Predictions of a model fitted to DFT for known or invented materials (not calculations)

Q: What does ML-DFT-r2SCAN give for ScRuZn (Imma, No. 74)?
A: The energy width ΔE of the hyperbolic window is 0.000 eV.

Task: estimate the ML-r²SCAN+rVV10 result for Ce4RhSeO2 (I222).
Answer: max. plasma freq. 1.80 eV

Q: What does ML-r²SCAN shifted to the HSE06 gap give for RhN (P6_3mc, No. 186)?
A: The refractive index for 589 nm light polarised parallel to the c-axis is 4.42.

Task: estimate the ML-r²SCAN+rVV10 result for N14F18O10Te2 (P-1, No. 2).
Answer: cell volume per atom 12.8 Å3/atom